a TiSi$_2$ contact on ZnO (10$\bar{1}$0) was studied in ML-r2SCAN meta-GGA, where its specific interface energy γ$_i$ equals -0.3 J/m2.

Within ML-r2SCAN meta-GGA, Eu$_3$Pd$_3$Zn$_2$ intermetallic (Cmcm, #63) is found to have a formation enthalpy of -0.7 eV atom⁻¹.

C2/m Al2O3(100) on R-3c ScBO3(10-11) was studied in ML-r2SCAN+rVV10 (remark: this method failed a lab check), where its work of separation per unit area equals 0.9 J/m2.

Within ML-r2SCAN meta-GGA, the (211) facet of InS (indium monosulfide) (Fm$\bar{3}$m, #225) is found to have a surface formation energy of 0.1 J/m2.

Within ML-HSE06+SOC, the AlAsP (P fraction 0.125)–SiGe (Ge fraction 0.78125) heterointerface (substrate: GaAs(001)) (remark: this method failed a lab check) is found to have a conduction band lineup (Si$_{0.21875}$Ge$_{0.78125}$ measured from AlAs$_{0.875}$P$_{0.125}$) of 0.1 eV.

Pb$_2$SnSbHf$_4$ (Imma, #74) was studied in ML-r2SCAN+rVV10, where its modulus of rigidity (G) equals 45 GPa.

Within ML-r2SCAN+rVV10 with HSE06 band edges, MgPd (110) on AgInTe$_2$ (110) (remark: this method failed a lab check) is found to have a Φ$_{Bn}$ of 0.0 eV.

Within ML-r2SCAN meta-GGA, a-In$_2$O$_3$-ZnO-Al$_2$O$_3$ (40 mol% ZnO and 12.8 mol% Al$_2$O$_3$, balance In$_2$O$_3$) (remark: a learned potential made the glass) is found to have a static relative permittivity of 14.

Within ML-r2SCAN meta-GGA, the neutral Va$_\text{La}$ defect in LaTiPt intermetallic (P4/nmm, #129) (μ_La at the La-rich limit) is found to have a formation enthalpy of 2.5 eV.

Within ML-r2SCAN+rVV10, amorphous Al40Mg36Ti19Hf5 oxide (remark: a learned potential made the glass) is found to have a density of 3.7 g/cm^3.

As on Ti's site in SrTiAl2Cu2F18 (Cc) (in the growth that favours it most) was studied in ML-r2SCAN with HSE06 band edges (remark: further charges may be stable), where its midgap formation energy equals -0.4 eV.

Within ML-r2SCAN+U, RbNaFeSi4O10 (C2/c) is found to have a bulk modulus B of 66 GPa.

Within ML-HSE06+SOC, the InAlP (In fraction 0.3125)–Ge heterointerface (substrate: GaAs(001)) (remark: this method failed a lab check) is found to have a valence band lineup (In$_{0.3125}$Al$_{0.6875}$P measured from Ge) of -1.4 eV.

the barium strontium hafnium sulfide Ba$_3$Sr$_3$HfS$_8$ (P$\bar{1}$, #2) was studied in ML-r2SCAN meta-GGA, where its formation enthalpy equals -2.3 eV atom⁻¹.

Bi$_2$Sc$_3$La$_{14}$B$_5$As (I$\bar{4}$m2, #119) was studied in ML-r2SCAN meta-GGA, where its formation enthalpy equals -0.5 eV atom⁻¹.

Within ML-r2SCAN meta-GGA, Au$_4$Hg$_2$Ag$_{15}$BeCa$_{12}$ (P4/nmm, #129) is found to have a formation enthalpy of -0.4 eV atom⁻¹.

BaSn0.5Ti0.5O3/LaYO3 on PrScO3(001) was studied in an ML model of a dielectric-dependent hybrid+SOC (remark: this method failed a lab check), where its valence band lineup (BaSn$_{0.5}$Ti$_{0.5}$O$_3$ measured from LaYO$_3$) equals -0.2 eV.

the Mg$_{0.125}$Cd$_{0.0625}$Zn$_{0.8125}$O–In$_{0.125}$Al$_{0.75}$Ga$_{0.125}$N heterointerface (substrate: GaN(0001)) was studied in ML-HSE06+SOC (remark: this method failed a lab check), where its conduction band lineup (In$_{0.125}$Al$_{0.75}$Ga$_{0.125}$N measured from Mg$_{0.125}$Cd$_{0.0625}$Zn$_{0.8125}$O) equals 0.9 eV.

Pt$_{12}$Cu$_3$Ga intermetallic (P4/mmm, #123) was studied in ML-r2SCAN meta-GGA, where its ω$_p$ equals 5.2 eV.

Within an ML model of a dielectric-dependent hybrid+SOC, the β-(In$_{0.25}$Ga$_{0.75}$)$_2$O$_3$–β-Al$_{0.75}$In$_{0.25}$GaO$_3$ heterointerface (substrate: β-AlGaO$_3$($\bar{2}$01)) (remark: this method failed a lab check) is found to have a valence band lineup (β-In$_{0.5}$Ga$_{1.5}$O$_3$ measured from β-Al$_{0.75}$In$_{0.25}$GaO$_3$) of 0.3 eV.

Sc$_3$Al/Al$_2$O$_3$ was studied in ML-r2SCAN meta-GGA (remark: a learned potential made the glass; this method failed a lab check), where its effective work function (EWF) equals 3.5 eV.

Within ML-r2SCAN+rVV10 with HSE06 band edges, RuAl(110) on BaO-ended BaSnO3(001) (cubic perovskite structure) is found to have a Φ$_{Bn}$ of -0.4 eV.

Within ML-r2SCAN+rVV10, the (0001) facet of Au$_{12}$NiGa$_6$Ce$_3$Sr$_2$ (P$\bar{3}$m1, #164) is found to have a work function φ of 2.8 eV.

amorphous WO$_3$-doped Ta$_2$O$_5$ (24.6 mol% WO$_3$) was studied in ML-r2SCAN+rVV10 (remark: a learned potential made the glass), where its density equals 7.1 g/cm^3.